Machine-learning estimates, not calculations

At the ML-predicted HSE06 level, B substituting for Hf paired with Be on the Hf site in m-HfO2 shows a complex binding energy for total charge -1 of 1.24 eV.